Surrogate-model predictions for real and hypothetical materials (not simulated directly):

In solute in Ni at 650 K / ML-DFT-r2SCAN / free energy of grain boundary segregation -0.73 eV
In₀.₆₈₇₅Al₀.₂₅Ga₀.₀₆₂₅As₀.₅₆₂₅P₀.₄₃₇₅/AlAs₁₋ₓSbₓ (x = 0.25) heterostructure, strained to GaAs (001) / ML-HSE06 + SOC (remark: this method failed a lab check) / band offset CBM(AlAs₀.₇₅Sb₀.₂₅) − CBM(In₀.₆₈₇₅Al₀.₂₅Ga₀.₀₆₂₅As₀.₅₆₂₅P₀.₄₃₇₅) 0.11 eV
Sr₅CrN₅ (No. 12) / ML-r²SCAN+rVV10 / shear modulus 25.3 GPa
TlSc₃O₅ (No. 63) / ML-DFT-r2SCAN / shear modulus 51 GPa
MgAc₂S₄ (No. 62), (111) face / ML-DFT-r2SCAN / surface energy σ 0.62 J m-2
a-Ga₉Se₁₀S₈₁ / ML-r²SCAN+rVV10 (remark: a learned potential made the glass) / formation energy -0.05 eV per atom
As(0001)/monolayer α-In₂Se₃ (tetrahedral In down) contact / ML-r²SCAN+rVV10 / unrelaxed work of separation W_sep 0.23 J m-2
ErMn₂ (No. 227) / ML-DFT-r2SCAN / E_f -0.10 eV per atom
Ir₃Ti₂Ge₃ (No. 193), (101̄2) face / ML-DFT-PBEsol / surface energy σ 1.53 J m-2
amorphous 61.3MgO·16Sc₂O₃·16SiO₂·6.7La₂O₃ / an ML model of a learned potential / ρ_mass 3.73 g/cm^3
amorphous Nb₂Ge₂N₉/4H-SiC interface / ML-r²SCAN with hybrid band edges (remark: a learned potential made the glass; this method failed a lab check) / conduction band offset (Nb₂Ge₂N₉ relative to 4H-SiC) -0.26 eV
Gd₃Sc₅S₁₂ (No. 230), migration of the S vacancy, ion charge: -2, path: the easiest / ML-r²SCAN on a learned potential's paths / activation energy for migration 0.84 eV